Properties predicted by machine learning for materials that may not exist (not first-principles results):

compound  theory  remark  electron injection barrier [eV]
film of Zr$_3$AlN(001) on LaYO$_3$(100)  ML-r²SCAN+rVV10 with HSE06 band edges  this method failed a lab check  2.0